Estimates from a network trained on simulations for real and hypothetical materials (not calculations)

[ML-r²SCAN] monoclinic CaTiP₂O₈ (space group C2/m): lattice vibrational free energy at 1000 K = -148 meV per atom
[ML-r²SCAN+rVV10] monoclinic Ca₂MnSn₃Te₆ (space group C2/m): lattice vibrational free energy at 1000 K = -536 meV per atom
[ML-r²SCAN] K3La4Yb3Ge3S18 (space group P21): lattice vibrational free energy at 1000 K = -392 meV per atom
[ML-r²SCAN+rVV10] CeEr3S6 (space group P21/m): lattice vibrational free energy at 1000 K = -376 meV per atom